Estimated by a model fitted to DFT

When Pm-3m YZn(111) on a Fm-3m Ag(111) substrate is calculated with ML-r2SCAN+rVV10, the ideal work of separation is 2.28 J m⁻².
When R-3m NaTlO2(10-14) on a F-43m GaAs(110) substrate is calculated with ML-r2SCAN+rVV10, the ideal work of separation is 0.49 J m⁻².
We ran ML-r2SCAN+rVV10 on Pmmn TaNi3(010) on a F-43m InAs(100) substrate (remark: this method failed a lab check: work of separation) and found that its ideal work of separation is 3.5 J m⁻².
When Fm-3m Ag(111) on I4/mcm Ta2Ni(211) is calculated with ML-r2SCAN+rVV10, the ideal work of separation is 3.1 J m⁻².
When P63/mmc Mg(0001) on a Fm-3m SrTe(100) substrate is calculated with ML-r2SCAN+rVV10 (remark: this method failed a lab check: work of separation), the ideal work of separation is 0.4 J m⁻².
We ran ML-r2SCAN+rVV10 on I-42d CuAlS2(101) on C2/m In2Ge2O7(010) and found that its ideal work of separation is 0.93 J m⁻².
When Fm-3m LuN(100) on a P43212 Y2Ge2O7(001) substrate is calculated with ML-r2SCAN+rVV10, the ideal work of separation is 1.51 J m⁻².
We ran ML-r2SCAN+rVV10 on P63/mmc La(0001) on C2/c Ta2O5(110) (remark: this method failed a lab check: work of separation) and found that its ideal work of separation is 2.36 J m⁻².
When the Pt(001)–fluorite-type CoSi2(111) interface is calculated with ML-r2SCAN+rVV10 (remark: this method has passed no lab check, and failed one on pairs that react), the ideal work of separation is 4.58 J m⁻².
When P6/mmm YB2(10-10) on a Cm B4C(010) substrate is calculated with ML-r2SCAN+rVV10 (remark: this method failed a lab check: work of separation), the ideal work of separation is 4.82 J m⁻².
When P6/mmm YB2(10-11) on a Pnnm OsSb2(101) substrate is calculated with ML-r2SCAN+rVV10 (remark: this method failed a lab check: work of separation), the ideal work of separation is 2.53 J m⁻².
We ran ML-r2SCAN+rVV10 on P63/mmc AuSn(10-11) on a P63/mmc Co(10-10) substrate and found that its ideal work of separation is 2.81 J m⁻².
When C2/m NbAs2(001) on a P21 Te2O5(001) substrate is calculated with ML-r2SCAN+rVV10 (remark: this method failed a lab check: work of separation), the ideal work of separation is 1.96 J m⁻².
When Pm-3m LuPd(100) on Fm-3m PtSn2(111) is calculated with ML-r2SCAN+rVV10, the ideal work of separation is 2.43 J m⁻².
When Fm-3m K2Se(111) on a P4/nmm BiOCl(001) substrate is calculated with ML-r2SCAN+rVV10, the ideal work of separation is 0.22 J m⁻².
When Fm-3m PaAs(100) on Cmcm LaRh(010) is calculated with ML-r2SCAN+rVV10, the ideal work of separation is 2.03 J m⁻².
When Pm-3m BaSnO3(100) on Fd-3m MgRh2O4(100) is calculated with ML-r2SCAN+rVV10, the ideal work of separation is 2.46 J m⁻².
When Cmme Pb2OClF(010) on a F-43m GaAs(110) substrate is calculated with ML-r2SCAN+rVV10, the ideal work of separation is 0.57 J m⁻².
We ran ML-r2SCAN+rVV10 on Imm2 Cu2GeTe3(101) on a Fm-3m Pb(111) substrate and found that its ideal work of separation is 0.94 J m⁻².
We ran ML-r2SCAN+rVV10 on P63/mmc Lu(0001) on a Pm-3m AuZn(100) substrate and found that its ideal work of separation is 3.67 J m⁻².
We ran ML-r2SCAN+rVV10 on Cmcm ZrSi(001) on a P21 Te2O5(001) substrate (remark: this method failed a lab check: work of separation) and found that its ideal work of separation is 2.22 J m⁻².
When P63mc AlN(0001)A on a R-3 La4Ti3O12(0001) substrate is calculated with ML-r2SCAN+rVV10, the ideal work of separation is 2.05 J m⁻².
When Fm-3m LaMg3(110) on a Fm-3m RbI(110) substrate is calculated with ML-r2SCAN+rVV10 (remark: this method failed a lab check: work of separation), the ideal work of separation is 0.44 J m⁻².
When P63/mmc V2GaC(0001) on a Fd-3m HfMo2(110) substrate is calculated with ML-r2SCAN+rVV10, the ideal work of separation is 4.78 J m⁻².